Throughout this document, values are a machine-learned model's estimates of what the named functional would produce, not calculations or measurements. Some random noise has been added.

The ML-estimated HSE06 number for the binding energy (separated minus paired, all defects neutral) of interstitial Pt directly beside one N atom in place of a host O atom in Ga2O3 is about 2.94 eV.
In the ML-estimated r2SCAN description of an interstitial H atom at the junction of Pd (fcc) and Si(111) (remark: an idealized interface), the minimum segregation energy (interface minus semiconductor interior, at the most favourable site) is about -1.11 eV.
The short answer is that the ML-estimated r2SCAN relaxed work of separation (cost per unit area of detaching the film, with the impurity on the more favourable face) for an overlayer of Re(0001) on AlN(11-20) (wurtzite structure) with 10.0 atoms of S per square nanometre at the buried interface (remark: not checked against measurements) is about 0.22 J/m2.
ML-estimated r2SCAN+rVV10 predicts the interfacial work of separation (both surfaces relaxed, impurity retained by the one that binds it more strongly) for the interface between In(101) and TiSi-ended Mn5Si3-type Ti5Si3(0001) containing 5.6e14 atoms/cm² of F (remark: this method has passed no lab check, and failed one on pairs that react) to be 1.0 J/m2.
When an interstitial W atom and the Co-on-Si substitution on neighbouring sites in silicon is treated with ML-estimated HSE06, the pair dissociation energy (energy needed to split the neutral pair into isolated neutral defects) is 2.6 eV.
Modelling Pd at an interstitial site at the interface between Ni3Ge and Si(111) (remark: an idealized interface) with ML-estimated r2SCAN, one finds that the segregation energy per atom (most stable interface position minus a position inside the semiconductor) is -1.2 eV.
The best-site segregation energy that ML-estimated r2SCAN assigns to an interstitial O atom at the plane of contact between Hf3Si2 (U3Si2 type) and Si(001) (remark: an idealized interface) is -1.67 eV.
ML-estimated r2SCAN dopant segregation energy (positive if the dopant prefers the semiconductor interior to every interface site) for interstitial Nb sitting between the TaSi2 film and the SiGe(110) surface (remark: an idealized interface): -2.9 eV.
The short answer is that the ML-estimated r2SCAN dopant segregation energy (positive if the dopant prefers the semiconductor interior to every interface site) for CaAl2 on Si(111) with interstitial Sc at the interface (remark: an idealized interface) is about -0.8 eV.
Note that the ML-estimated HSE06 neutral binding energy (referenced to the two isolated neutral defects, positive if pairing is favoured) for one H atom in an interstitial position and interstitial Sc in adjacent positions in the diamond lattice is 3.8 eV.
The predicted interfacial work of separation for MoB(112) (α-MoB structure) covered first with Mn impurities at 6.9e14 cm⁻² and then with Fe(110) (remark: this method has passed no lab check, and failed one on pairs that react), using ML-estimated r2SCAN+rVV10, is 5.14 J/m².
The ML-estimated r2SCAN+rVV10 result for the relaxed separation work (lower of the values for leaving the impurity on the film or on the substrate) of Sn(100) bonded to rock salt-type ZrN(110) with 10.1 F atoms per square nanometre in between (remark: this method has passed no lab check, and failed one on pairs that react) is 0.3 J/m2.
The short answer is that the ML-estimated r2SCAN segregation energy (energy change on moving the dopant from inside the semiconductor to its most stable interface site) for the Sb-on-Si substitution at the buried interface of BeAu-covered Si(001) (remark: an idealized interface) is about -1.41 eV.
[ML-estimated HSE06] The neutral complex binding energy for substitutional Te and interstitial Co on neighbouring sites in Si is about 0.9 eV.
ML-estimated HSE06 | an extra F atom between lattice sites immediately neighbouring the N_Se substitutional defect in ZnSe | neutral-state binding energy | about 0.9 eV
According to ML-estimated HSE06, the binding energy (energy released when two neutral defects form a neutral pair) for silicon with Li on a host lattice site sitting right next to Nb substituting for Si equals 3.2 eV.
ML-estimated HSE06 predicts the defect binding energy (pair and separate parts all uncharged, positive means bound) for a complex of interstitial H and the Ni_Si substitutional defect at nearest-neighbour separation in 3C-SiC to be 3.4 eV.
